Learned estimates of DFT results (not simulated directly):

NaGaH₄ (001) surface (I4₁/a) by ML-DFT-r2SCAN => surface energy σ 0.2 J/m^2
MnRh₄Sn₂ (101̄4) surface (R3̄m) by ML-DFT-r2SCAN => surface energy σ 1.7 J/m^2
Co₂ZnGe₂ (011) surface (Pmmn) by ML-DFT-r2SCAN => surface energy σ 1.4 J/m^2
Al2GeSiTe6 (R-3), (10-11) surface by ML-DFT-r2SCAN => surface energy σ 0.2 J/m^2
Ga4CoNiIr (R-3m), (01-18) surface by ML-DFT-r2SCAN => surface energy σ 1.2 J/m^2
TiVAl4 (P4/nmm), (001) surface by ML-DFT-r2SCAN => surface energy σ 1.5 J/m^2
Tm₂RhGe₂ (010) surface (C2/m) by ML-DFT-r2SCAN => surface energy σ 1.6 J/m^2
TiNi₄Pd₃Pt₂ (132) surface (Pmm2) by ML-DFT-r2SCAN => surface energy σ 1.8 J/m^2
Sr₂PtTiO₆ (211) surface (Fm3̄m) by ML-r2SCAN+U => surface energy σ 1.6 J/m^2
Y2NiPd (P21/m), (010) surface by ML-DFT-r2SCAN => surface energy σ 1.2 J/m^2
MgZnHfSiN4 (Pc), (001) surface by ML-DFT-r2SCAN => surface energy σ 1.8 J/m^2
Cu₃Be (101) surface (P4/mmm) by ML-DFT-r2SCAN => surface energy σ 1.9 J/m^2
Ti₆Ge (331) surface (Fm3̄m) by ML-DFT-r2SCAN => surface energy σ 2.0 J/m^2
Na₁₄Nb₆Cd₃CuO₂₆ (001) surface (P2₁/c) by ML-DFT-r2SCAN => surface energy σ 0.8 J/m^2
Sc6HfZr2 (Amm2), (106) surface by ML-DFT-PBEsol => surface energy σ 1.5 J/m^2
Ti₆Ru₆AlP₅ (101̄1) surface (P6̄2m) by ML-r2SCAN+rVV10 => surface energy σ 2.5 J/m^2
Sr₃Sb₂Pt (101̄3) surface (P3̄m1) by ML-DFT-r2SCAN => surface energy σ 0.6 J/m^2
SnMn(PO4)2 (C2/m), (11-2) surface by ML-r2SCAN+U => surface energy σ 0.7 J/m^2
Ba₂CuSi₃ (010) surface (Fmmm) by ML-DFT-r2SCAN => surface energy σ 0.9 J/m^2
Rb₂AcUTe₄ (101) surface (P2/m) by ML-r2SCAN+rVV10 => surface energy σ 0.4 J/m^2
HfTi₂Rh₃ (001) surface (P4/mmm) by ML-DFT-r2SCAN => surface energy σ 2.1 J/m^2
Sc4ZrC5 (I4/mmm), (101) surface by ML-DFT-PBEsol => surface energy σ 1.8 J/m^2
Sr₈Mg₈(AsO₄)₇(SeO₄)Cl₈ (100) surface (C2) by ML-DFT-r2SCAN => surface energy σ 0.7 J/m^2
PaGeS (Pnma), (101) surface by ML-DFT-r2SCAN => surface energy σ 1.0 J/m^2